A fitted model's guesses for possibly hypothetical materials:

Task: estimate the ML-DFT-r2SCAN result for the Cr–Ti antisite pair in TiCr3N in P-421m, tetragonal (charge: 0).
Answer: energy to exchange two nearby atoms 1.13 eV

Q: What does ML-DFT-r2SCAN give for the Ag–Zr antisite pair in Ag2Zr4N in Fd-3m, cubic (charge: 0)?
A: The energy to exchange two nearby atoms is 1.84 eV.

Task: estimate the ML-DFT-r2SCAN result for the Ni–Sc antisite pair in Ni2ScGe in Fm-3m, cubic (charge: 0).
Answer: energy to exchange two nearby atoms 1.49 eV

Q: What does ML-DFT-r2SCAN give for Pt and Te on each other's sites in PtAlTe in P21/c (charge: 0)?
A: The energy to exchange two nearby atoms is 3.33 eV.

Task: estimate the ML-DFT-r2SCAN result for the Rb–Cr antisite pair in Cr4Rb2O7 in P21/c, monoclinic (charge: 0).
Answer: energy to exchange two nearby atoms 5.59 eV

Task: estimate the ML-DFT-r2SCAN result for the Fe–Y antisite pair in Fe2Y3Pr3O12 in C2, monoclinic (charge: 0).
Answer: energy to exchange two nearby atoms 1.80 eV

Task: estimate the ML-DFT-r2SCAN result for the Zr–Ge antisite pair in ZrGe3 in Cmcm, orthorhombic (charge: 0).
Answer: energy to exchange two nearby atoms 2.83 eV

Q: What does ML-DFT-r2SCAN give for the Sc–Ta antisite pair in TaSc3N4 in P3m1, trigonal (charge: 0)?
A: The energy to exchange two nearby atoms is -0.23 eV.

Q: What does ML-DFT-r2SCAN give for the Al–O antisite pair in ZrRhAlO5 in P21/c, monoclinic (charge: 0)?
A: The energy to exchange two nearby atoms is 10.88 eV.

Q: What does ML-DFT-r2SCAN give for the Pb–Ti antisite pair in Pb9TiO20 in C2/m, monoclinic (charge: 0)?
A: The energy to exchange two nearby atoms is 0.19 eV.

Task: estimate the ML-DFT-r2SCAN result for the Ca–Hf antisite pair in CaHfP2O8 in C2/m, monoclinic (charge: 0).
Answer: energy to exchange two nearby atoms 2.00 eV

Task: estimate the ML-DFT-r2SCAN result for the Ge–Zn antisite pair in ZnBaGeO4 in P63, hexagonal (charge: 0).
Answer: energy to exchange two nearby atoms 1.65 eV

Q: What does ML-DFT-r2SCAN give for the In–Ni antisite pair in In4NiSr in Cmcm, orthorhombic (charge: 0)?
A: The energy to exchange two nearby atoms is 1.46 eV.

Task: estimate the ML-DFT-r2SCAN result for the W–Zn antisite pair in WZn3N4 in Pmn21, orthorhombic (charge: 0).
Answer: energy to exchange two nearby atoms 5.20 eV

Task: estimate the ML-r2SCAN+U result for the Cu–Nb antisite pair in Nb2CuBa3O9 in P-3m1, trigonal (charge: 0).
Answer: energy to exchange two nearby atoms 1.17 eV

Task: estimate the ML-DFT-r2SCAN result for F and Cs on each other's sites in CsAgSnF6 in P312 (charge: 0).
Answer: energy to exchange two nearby atoms 2.88 eV

Task: estimate the ML-DFT-r2SCAN result for the Sc–Nd antisite pair in Ni9Sc2Nd in P4/mmm, tetragonal (charge: 0).
Answer: energy to exchange two nearby atoms -0.33 eV

Q: What does ML-DFT-r2SCAN give for the Nb–Ba antisite pair in Nb4Ba5O15 in P-3c1, trigonal (charge: 0)?
A: The energy to exchange two nearby atoms is 4.23 eV.

Q: What does ML-DFT-r2SCAN give for the Zr–C antisite pair in Zr8Th3CN5 in Pm, monoclinic (charge: 0)?
A: The energy to exchange two nearby atoms is 5.17 eV.

Q: What does ML-DFT-r2SCAN give for the Os–Zr antisite pair in Ga2Os3ZrAs2 in P3m1, trigonal (charge: 0)?
A: The energy to exchange two nearby atoms is 1.92 eV.

Task: estimate the ML-DFT-r2SCAN result for the Se–Ba antisite pair in CsCl-type BaSe (charge: 0).
Answer: energy to exchange two nearby atoms 5.28 eV

Task: estimate the ML-DFT-r2SCAN result for the Y–W antisite pair in W3YB4 in Pmm2, orthorhombic (charge: 0).
Answer: energy to exchange two nearby atoms 3.24 eV

Task: estimate the ML-DFT-r2SCAN result for the Zn–Ag antisite pair in Zn3Ag in Pm-3m, cubic (charge: 0).
Answer: energy to exchange two nearby atoms 0.11 eV

Task: estimate the ML-DFT-r2SCAN result for the W–Ta antisite pair in OsW5Ta6 in Immm, orthorhombic (charge: 0).
Answer: energy to exchange two nearby atoms 0.11 eV